Surrogate-model predictions (not simulated directly)

1. lithium/4H-SiC (000-1) contact: ML-r²SCAN specific interfacial energy 1.14 J m⁻²
2. V3Pt/aluminum nitride (0001) contact: ML-r²SCAN specific interfacial energy 2.45 J m⁻²
3. tungsten disilicide/gallium antimonide (100) contact: ML-r²SCAN specific interfacial energy 1.96 J m⁻²
4. Ti3Sb/zinc telluride (001) contact: ML-r²SCAN specific interfacial energy 0.34 J m⁻²